Estimates for ideal, clean interfaces

crystal, method, remark, result
P4/mmm FeNi(101) on I4/mmm In(101), surrogate r2SCAN+rVV10, -, work of separation (WoS) 2.4 J m-2
Cmcm FeAl6(001) on I4/mmm TiH2(101), surrogate r2SCAN+rVV10, -, work of separation (WoS) 1.8 J m-2
P-31m Ta2N(10-10) on Fm-3m ZrN(100), surrogate r2SCAN+rVV10, -, work of separation (WoS) 2.9 J m-2
Pm-3m ScPt(110) on R-3m Sr3P2O8(0001), surrogate r2SCAN+rVV10, this method failed a lab check: work of separation, work of separation (WoS) 1.2 J m-2
P-3m1 PdTe2(0001) on F-43m AlAs(111)A, surrogate r2SCAN+rVV10, this method failed a lab check: work of separation, work of separation (WoS) 0.7 J m-2
Pm-3m ScPd3(100) on Cmcm Pd3S(001), surrogate r2SCAN+rVV10, -, work of separation (WoS) 3 J m-2
I4/mmm TiGa3(001) on Pnma Cr3C(011), surrogate r2SCAN+rVV10, -, work of separation (WoS) 4.3 J m-2
WO2(100) with a Tl(0001) overlayer, surrogate r2SCAN+rVV10, "this method has passed no lab check, and failed one on pairs that react", interfacial cleavage energy 0.8 J m-2
Fm-3m ThSe(100) on F-43m VFeSb(100), surrogate r2SCAN+rVV10, this method failed a lab check: work of separation, work of separation (WoS) 2.6 J m-2
P2_13 CoSi(110) on F-43m InAs(110), surrogate r2SCAN+rVV10, this method failed a lab check: work of separation, work of separation (WoS) 1.5 J m-2
R-3m Ge4As2Te7(0001) on Fm-3m Tl2PtCl6(111), surrogate r2SCAN+rVV10, -, work of separation (WoS) 0.4 J m-2
I-42d CuBS2(101) on Pna21 CdP2(100), surrogate r2SCAN+rVV10, -, work of separation (WoS) 1 J m-2
F-43m BeS(100) on P2_13 OsSi(110), surrogate r2SCAN+rVV10, -, work of separation (WoS) 1.5 J m-2
Ibam SiSe2(110) on Cmce BaB2Se6(001), surrogate r2SCAN+rVV10, -, work of separation (WoS) 0.2 J m-2
Pnma GdScO3(001) on Fd-3m ZnAl2O4(110), surrogate r2SCAN+rVV10, -, work of separation (WoS) 3 J m-2
Fddd TiSi2(111) on Cmcm InBr(010), surrogate r2SCAN+rVV10, this method failed a lab check: work of separation, work of separation (WoS) 0.5 J m-2
Ta2C(01−11) with a Rh(001) overlayer, surrogate r2SCAN+rVV10, "this method has passed no lab check, and failed one on pairs that react", interfacial cleavage energy 5.1 J m-2
Fm-3m TiC(100) on Cmcm BaPd(111), surrogate r2SCAN+rVV10, -, work of separation (WoS) 1.5 J m-2
Pm-3m HfIr3(100) on C2/m Nb2Se(001), surrogate r2SCAN+rVV10, -, work of separation (WoS) 2.9 J m-2
Pna21 BiInO3(100) on Fd-3m Mg2GeO4(110), surrogate r2SCAN+rVV10, -, work of separation (WoS) 2.8 J m-2
Fm-3m K2S(111) on P63/mmc SrAgP(0001), surrogate r2SCAN+rVV10, -, work of separation (WoS) 0.8 J m-2
Pnma TiSi(001) on Fm-3m NaI(110), surrogate r2SCAN+rVV10, this method failed a lab check: work of separation, work of separation (WoS) 0.8 J m-2
P63/mmc La(0001) on R-3m NaRhO2(0001), surrogate r2SCAN+rVV10, this method failed a lab check: work of separation, work of separation (WoS) 1.5 J m-2
Ce(111) on YTaO4(−111) (M′-fergusonite structure), surrogate r2SCAN+rVV10, this method failed a lab check: a work of adhesion's change between two substrates, interfacial cleavage energy 1.6 J m-2